Rough figures, taken from calculations and perturbed at random.

Next is a nearest-neighbor $\mathrm{Zn_{Ga}}$–$\mathrm{Sc_{Ga}}$ pair in GaN, where approximate HSE06 hybrid DFT puts the E$_{CBM}$ - E(0/-) at about 3.23 eV.
The entry for a nearest-neighbor $\mathrm{Li_{Ga}}$–$\mathrm{Fe_{Ga}}$ pair in monoclinic Ga$_{2}$O$_{3}$ records the approximate HSE06 hybrid DFT pairing energy for ($\mathrm{Fe_{Ga}}$–$\mathrm{Li_{Ga}}$)$^{×}$ from $\mathrm{Fe_{Ga}}^{×}$ + $\mathrm{Li_{Ga}}^{×}$ (> 0 is attractive) as about -0.09 eV.
In the case of PtS2 on PtSSe, the conduction band offset of PtS$_{2}$ with respect to PtSSe from approximate r²SCAN+rVV10 with HSE06 band edges is 0.02 eV.
For V on InGaP2(001) (remark: this method failed a lab check: a barrier's change between two contacts on one III–V crystal; this method failed a lab check: a barrier's change between two nitrides or other such compounds on Si or Ge), the hole barrier height at the approximate r²SCAN with HSE06 band edges level of theory is about 0.35 eV.
Next is CaHBr(001)/GdGaO$_{3}$(001) (remark: 4f levels left out), where approximate r²SCAN+rVV10 with HSE06 band edges puts the valence band offset of CaHBr with respect to GdGaO$_{3}$ at -0.30 eV.
For a nearest-neighbor $\mathrm{V_{O}}$–$\mathrm{F_{O}}$ pair in rhombohedral AlLaO$_{3}$ (R$\bar{3}$c), the lowest total energy found for defects 3.57 Å apart minus that of the nearest pair in the +3 charge state at the approximate r2SCAN meta-GGA level of theory is about -0.01 eV.
The approximate r²SCAN with HSE06 band edges hole barrier height for the interface between crystalline Nb$_{3}$Ti and a-Al$_{2}$O$_{3}$ (remark: a learned potential made the glass; doubtful) is about 4.68 eV.
For the conduction band offset of K$_{2}$O with respect to Ag$_{5}$SbS$_{4}$ of K$_{2}$O(111)/Ag$_{5}$SbS$_{4}$(010), approximate r²SCAN+rVV10 with HSE06 band edges yields 2.34 eV.
Our approximate r²SCAN+rVV10 with HSE06 band edges estimate of the electron barrier height for ML WS$_{2}$ in contact with Co(10$\bar{1}$0) (remark: this method failed a lab check: a barrier's change between two contacts, against spectra) is about 0.03 eV.
In the case of migration of the Al interstitial in ordered ferroelectric Hf$_{0.5}$Zr$_{0.5}$O$_{2}$ (Pc, charge state +3), the [1 0 0] migration barrier from approximate r2SCAN meta-GGA is 2.5 eV.
Turning to KO(010)/MgO(100), the approximate r²SCAN+rVV10 with HSE06 band edges conduction band offset of KO with respect to MgO amounts to about -1.47 eV.
[approximate HSE06 hybrid DFT] The metastable E(-/2-) - E$_{VBM}$ for a nearest-neighbor $\mathrm{Sc_{Hf}}$–$\mathrm{La_{Hf}}$ pair in ordered Hf$_{0.5}$Zr$_{0.5}$O$_{2}$ (Pc, chemically ordered alloy) is about 0.91 eV.
Evaluating the pairing energy for ($\mathrm{N_{O}}$–$\mathrm{V_{O}}$)$^{••}$ from $\mathrm{N_{O}}^{×}$ + $\mathrm{V_{O}}^{••}$ (> 0 is attractive) for a nearest-neighbor $\mathrm{V_{O}}$–$\mathrm{N_{O}}$ pair in hafnon (HfSiO$_{4}$) with approximate HSE06 hybrid DFT gives about 0.23 eV.
